Estimated by a model fitted to DFT

## monoclinic HfO2 [P21/c], Mn substituting for Hf paired with interstitial H
ML-HSE06 results
binding energy (positive if they attract) (between neutral defects): 4.25 eV